crystal	symmetry	system	method	remark	result
FGe₂O₃Ti	P4/nmm	-	ML-DFT-HSE06	-	predicted band gap 1.01 eV
Al₁₅Ni₇B₇₈ glass (at.%)	-	-	ML-DFT-r2SCAN	a learned potential made the glass; the modulus is about 15% above a fully relaxed glass's	Young's modulus 198 GPa
LaVO4	P-1	-	ML-DFT-r2SCAN	-	shear modulus 35.8 GPa
ScFe8As7Se7S	P2/m	-	ML-DFT-r2SCAN	-	phonon-limited resistivity at 300 K 86 μΩ cm
Br₄Cl₃SeTa₃	P3m1	-	ML-r2SCAN+rVV10	-	hole mass 9.7 m_e
C₉H₁₃ClN₂O₂	P1̄	-	ML-DFT-HSE06	-	predicted band gap 3.87 eV
CoCrO₁₂V₄	P1	absolute temperature 300 K	ML-r2SCAN+U	-	isotopically pure lattice thermal conductivity 3.7 W/(m K)
GdO₄V	Cmcm	(001) facet, from the bulk band edges	ML-r2SCAN+U	-	ionization energy 6.29 eV
Fr2BaTa2O7	I4/mmm	-	ML-DFT-HSE06	-	predicted band gap 3.52 eV
ZnSnAs₂(110)/Ge(100)	-	-	ML-r2SCAN+rVV10 with HSE06 band edges	-	valence offset (film less substrate) -0.47 eV
BCaMg₈Sb₇	Pc	absolute temperature 300 K	ML-r2SCAN+rVV10	-	isotopically pure lattice thermal conductivity 0.89 W/(m K)
Al0.75Ga0.25As/Si0.09375Ge0.90625 on GaAs(001)	-	-	ML-HSE06+SOC	this method failed a lab check	electron barrier from the first layer into the second -0.13 eV